These calculated values have been blurred a little, so none is exact

With approximate HSE06, we obtain for a nearest-neighbor pair of In in place of one Ga atom and C substituting for O in β-Ga2O3 in C2/m a binding energy (positive if they attract) (C_O(-1) + In_Ga(0) → C_O–In_Ga(-1)) of 0.1 eV.
With approximate HSE06, we obtain for Ta at a site normally held by Hf with the C_O substitutional defect as its nearest neighbour in polar orthorhombic HfO2 a stabilization energy of the pair in C_O(-2) + Ta_Hf(-1) → C_O–Ta_Hf(-3) of 0.01 eV.